Estimates only: a machine-learned model predicted what each named method would give, and no value below is a calculation or measurement. Some random noise has been added.

ML-r2SCAN puts the work of adhesion (energy per area to part the interface into relaxed surfaces, leaving the impurity where the energy is lower) for the Ag(001)/MgF2(110) junction incorporating a sheet density of 1.1e15 F atoms per cm² (remark: not checked against measurements) at 1.00 J/m2.
The ML-HSE06 binding energy (positive means attraction) for neutral pair from neutral constituents for the Pd–Ga complex (Pd_i–Ga_Ge) in Ge (germanium) is about 1.0 eV.
For the vacancy–Sc complex (V_O–Sc_Sn) in tetragonal SnO, the ML-HSE06 binding energy (positive if they attract) (between neutral defects) is 0.4 eV.
The association energy (isolated defects minus complex) for neutral defects for the vacancy–Ti complex (VAs–TiAl) in AlAs, according to ML-HSE06, is 1.3 eV.
In this work, the incremental interstitial binding energy for interstitial O bound to a dopant-vacancy complex of composition Si4V in diamond-cubic Ge (Fd-3m) (remark: all defects neutral) at the ML-HSE06 level is 2.9 eV.
In the case of the Cr-S pair (Cr_In–S_O) in cubic In2O3, the pair binding energy (positive if bound) for neutral defects from ML-HSE06 is 0.6 eV.
The short answer is that the ML-r²SCAN+rVV10 interfacial work of separation (both surfaces relaxed, impurity retained by the one that binds it more strongly) for the Pb(001)/LaB6(111) junction incorporating an amount of C equivalent to 1.33 ML (remark: this method has passed no lab check, and failed one on pairs that react) is 1.1 J/m2.
In ML-r2SCAN, the segregation energy (dopant energy at the best interface site minus that inside the semiconductor) associated with the O interstitial at the interface between NbSi2 (CrSi2 type) and SiGe(100) (remark: an idealized interface) is -1.6 eV.
For Ag(111)/B-terminated TiB2(0001) with a sheet density of 1.1e15 S atoms per cm² between film and substrate (remark: not checked against measurements), ML-r2SCAN gives the relaxed adhesion energy (work per area to split the interface, minimized over which surface keeps the impurity) as 0.5 J/m2.
Evaluating the binding energy (positive if they attract) (between neutral defects) for a cobalt–zirconium defect pair (Co(i)–Zr(i)) in Ge with ML-HSE06 gives 1.6 eV.
